Rough figures, taken from calculations and perturbed at random

Task: estimate the approximate HSE06 result for Sr in place of one Hf atom beside Al in place of one Hf atom in polar orthorhombic HfO2 (remark: the host may rearrange around Al_Hf–Sr_Hf(0)).
Answer: energy released by the reaction Al_Hf(0) + Sr_Hf(0) → Al_Hf–Sr_Hf(0) 1.15 eV

Task: estimate the approximate HSE06 result for a complex of F on the O site and an extra, interstitial O atom in alpha-Al2O3 in R-3c (remark: the host may rearrange around F_O–O_i(+2); the host may rearrange around O_i(+2)).
Answer: binding energy evaluated at the valence band's top -0.01 eV

Task: estimate the approximate HSE06 result for a nearest-neighbor pair of a F_i interstitial and aluminum substituting for zinc in InGaZnO4 in P2/m (an ordered alloy) (remark: F_i can rearrange into a lower defect).
Answer: binding energy of the neutral pair 3.15 eV